Provenance: each value below was estimated by a machine-learned model emulating the named method, and none was calculated or measured. Some random noise has been added.

Q: What is the ML-HSE06 binding energy (energy released when two neutral defects form a neutral pair) for the Co-on-Si substitution and an interstitial Pd atom in adjacent positions in the silicon lattice? A: about 1.6 eV.
The ML-r2SCAN+rVV10 prediction for the relaxed interfacial work of separation of a layer of Ag(111) on a substrate of Co2Si-type Ni2Si(210) with 2.4e14 N atoms per square centimetre sandwiched between them (remark: this method has passed no lab check, and failed one on pairs that react) is about 2.09 J/m2.
Turning to the nearest-neighbour pair of one W atom in an interstitial position and one C atom in an interstitial position in zinc-blende InP, the ML-HSE06 neutral-state binding energy amounts to 2.58 eV.
The ML-r2SCAN+rVV10 result for the relaxed work of separation (impurity left on the energetically preferred surface) of the Au(001)/B-ended NbB2(0001) (aluminium diboride structure) boundary decorated with 10.0 atoms/nm² of S (remark: this method has passed no lab check, and failed one on pairs that react) is 1.03 J/m2.
Evaluating the neutral-pair binding energy for a complex of Ru on the Sn sublattice and one Zr atom in an interstitial position at nearest-neighbour separation in litharge-type SnO with ML-HSE06 gives about 3.15 eV.
For a single W interstitial at the interface of ScNi2Ga (relaxed from COD 1523490) on Si(111) (remark: an idealized interface), the segregation energy (final minus initial energy as the dopant leaves the semiconductor interior for the best interface site) at the ML-r2SCAN level of theory is -2.6 eV.
ML-HSE06 puts the complex binding energy (sum of the two neutral formation energies minus that of the neutral pair) for a single Zr interstitial next to Au at an interstitial site in Si at 1.5 eV.
When bixbyite In2O3 with Cd on the In sublattice sitting right next to the Si_O substitutional defect (remark: all defects neutral) is treated with ML-HSE06, the defect-defect binding energy is 2.51 eV.
For a pair of adjacent defects in rock-salt MgO comprising the Fe_i defect and substitutional Sb on the O site (remark: all defects neutral), the pair binding energy at the ML-HSE06 level of theory is 6.4 eV.
The ML-r2SCAN prediction for the segregation energy (best interface site versus semiconductor bulk, negative values favour pile-up) of the Y/Si(110) heterointerface hosting a single Ti interstitial (remark: an idealized interface) is -2.7 eV.
Note on a single Sb atom replacing O next to interstitial Sc in Sc2O3 (remark: all defects neutral): defect-defect binding energy with ML-HSE06 is 3.1 eV.
For SiGe containing the Ca-on-Ge substitution and one Pd atom in place of a host Si atom as nearest neighbours, the ML-HSE06 binding energy (separated minus paired, all defects neutral) is about 2.21 eV.
Q: What is the ML-HSE06 interstitial-to-cluster binding energy for a single Cr interstitial held at a dopant-vacancy complex of composition PV in Ge (remark: all defects neutral)? A: 3.5 eV.
Turning to an interface between PdGe and Si(111) containing an interstitial O atom (remark: an idealized interface), the ML-r2SCAN interfacial segregation energy amounts to 0.0 eV.
The work of separation (relaxed, with the impurity staying on whichever surface gives the lower energy) for Ti-ended 211 MAX-type Ti2SnC(0001) coated with Sb(0001), with O at a coverage of 1.29 ML at the boundary (remark: not checked against measurements), according to ML-r2SCAN, is 0.3 J/m2.
In the ML-r2SCAN description of a single C interstitial where TiGa3 meets Si(001) (remark: an idealized interface), the segregation energy (energy change on moving the dopant from inside the semiconductor to its most stable interface site) is about -1.5 eV.
Within ML-HSE06, the binding energy (cost of moving the two defects far apart, all species neutral) for a substitutional H atom next to interstitial S in germanium comes to 2.7 eV.
Using ML-HSE06, we find that the total neutral-cluster binding energy for a dopant-vacancy complex of composition N2Al2V in Ge is about 3.7 eV.
